Surrogate-model predictions

Calculations on an AuSn (10-11)/PdTe (10-10) junction with ML-estimated r2SCAN+rVV10 yield a work of separation of 1.02 J/m2.